Estimated by a model fitted to DFT

[estimated DFT-HSE06] alpha-Al2O3 (space group R-3c), Hf on Al's site next to interstitial Fe: binding energy (positive if they attract) (Hf_Al(0) + Fe_i(0) → Hf_Al–Fe_i(0)) = 1.1 eV